{"compound": "CsCrBr2O7", "space_group": "#13", "method": "ML-r2SCAN+U", "Debye sound velocity vD [km s⁻¹]": 2.00}
{"compound": "Mn3In12Ag13HO6", "space_group": "#2", "method": "ML-r2SCAN+U", "Debye sound velocity vD [km s⁻¹]": 2.01}
{"compound": "CaSb", "space_group": "#123", "method": "ML-r²SCAN", "Debye sound velocity vD [km s⁻¹]": 2.46}
{"compound": "Nb9O17", "space_group": "#2", "method": "ML-r2SCAN+U", "Debye sound velocity vD [km s⁻¹]": 4.13}
{"compound": "Tb6CoBi2", "space_group": "#189", "method": "ML-r2SCAN+rVV10", "Debye sound velocity vD [km s⁻¹]": 2.05}
{"compound": "Na3TbNb2O6", "space_group": "#12", "method": "ML-r2SCAN+U", "Debye sound velocity vD [km s⁻¹]": 4.01}
{"compound": "LuSc2CoNi8", "space_group": "#216", "method": "ML-r²SCAN", "Debye sound velocity vD [km s⁻¹]": 3.26}
{"compound": "LiMnAlNiBr8", "space_group": "#8", "method": "ML-r²SCAN", "Debye sound velocity vD [km s⁻¹]": 1.74}
{"compound": "Rb3NaPa4O12", "space_group": "#221", "method": "ML-r²SCAN", "Debye sound velocity vD [km s⁻¹]": 3.34}
{"compound": "C2H7SrO8P", "space_group": "P21/c", "method": "ML-r2SCAN+rVV10", "Debye sound velocity vD [km s⁻¹]": 3.18}
{"compound": "SrZrPtGe2", "space_group": "#129", "method": "ML-r²SCAN", "Debye sound velocity vD [km s⁻¹]": 2.56}
{"compound": "ScZnGe", "space_group": "#63", "method": "ML-r²SCAN", "Debye sound velocity vD [km s⁻¹]": 3.45}
{"compound": "Ti2SnSb3", "space_group": "Pmmn", "method": "ML-r²SCAN", "Debye sound velocity vD [km s⁻¹]": 2.96}
{"compound": "PbBiCuTe3", "space_group": "Cmme", "method": "ML-r2SCAN+rVV10", "Debye sound velocity vD [km s⁻¹]": 1.75}
{"compound": "Sc3InGa2", "space_group": "#123", "method": "ML-r²SCAN", "Debye sound velocity vD [km s⁻¹]": 3.11}
{"compound": "Y2SiO5", "space_group": "#141", "method": "ML-r²SCAN", "Debye sound velocity vD [km s⁻¹]": 4.53}
{"compound": "Co4Zn", "space_group": "#87", "method": "ML-r²SCAN", "Debye sound velocity vD [km s⁻¹]": 3.18}
{"compound": "V9CoB3P3", "space_group": "Cmmm", "method": "ML-r²SCAN", "Debye sound velocity vD [km s⁻¹]": 5.45}
{"compound": "NbVSe6", "space_group": "#6", "method": "ML-r²SCAN", "Debye sound velocity vD [km s⁻¹]": 2.15}
{"compound": "Ni3Pd4Ga2", "space_group": "#22", "method": "ML-r²SCAN", "Debye sound velocity vD [km s⁻¹]": 2.50}
{"compound": "Sr2Mn(OH)6", "space_group": "C2", "method": "ML-r2SCAN+U", "Debye sound velocity vD [km s⁻¹]": 3.05}
{"compound": "YCuAl2", "space_group": "#63", "method": "ML-r²SCAN", "Debye sound velocity vD [km s⁻¹]": 3.91}
{"compound": "ScNi5Si2", "space_group": "Immm", "method": "ML-r²SCAN", "Debye sound velocity vD [km s⁻¹]": 3.92}
{"compound": "La4CdBiSe2", "space_group": "P2/m", "method": "ML-r2SCAN+rVV10", "Debye sound velocity vD [km s⁻¹]": 2.19}
{"compound": "La4Co3Au", "space_group": "Pmm2", "method": "ML-r²SCAN", "Debye sound velocity vD [km s⁻¹]": 1.52}
{"compound": "CrPt6Au", "space_group": "#123", "method": "ML-r²SCAN", "Debye sound velocity vD [km s⁻¹]": 2.11}
{"compound": "AlTi4As2S", "space_group": "#187", "method": "ML-r²SCAN", "Debye sound velocity vD [km s⁻¹]": 4.35}
{"compound": "As2MnSe", "space_group": "#123", "method": "ML-r2SCAN+rVV10", "Debye sound velocity vD [km s⁻¹]": 2.82}
{"compound": "Sc3Pd2Co7", "space_group": "R-3m", "method": "ML-r²SCAN", "Debye sound velocity vD [km s⁻¹]": 2.76}
{"compound": "GdSSn", "space_group": "#186", "method": "ML-r²SCAN", "Debye sound velocity vD [km s⁻¹]": 2.42}
{"compound": "Ru2GaZn9", "space_group": "#123", "method": "ML-r²SCAN", "Debye sound velocity vD [km s⁻¹]": 2.81}
{"compound": "Ca4Sb4SnSe12", "space_group": "#114", "method": "ML-r2SCAN+rVV10", "Debye sound velocity vD [km s⁻¹]": 2.04}